# Properties predicted by machine learning for possibly hypothetical materials

ML-DFT-r2SCAN predicts that KAsN2 (I-42d) (remark: without LO-TO splitting) has a highest-frequency Γ mode without LO–TO splitting of 931 1/cm. ML-DFT-r2SCAN gives Ca4NF5 (Immm) (remark: without LO-TO splitting) a highest-frequency Γ mode without LO–TO splitting of 493 1/cm. ML-DFT-r2SCAN gives CuIrO3 (P21212) (remark: without LO-TO splitting) a highest-frequency Γ mode without LO–TO splitting of 681 1/cm. ML-PBEsol+U gives MgMn2BeSi4O12 (Cc) (remark: without LO-TO splitting) a highest-frequency Γ mode without LO–TO splitting of 1125 1/cm.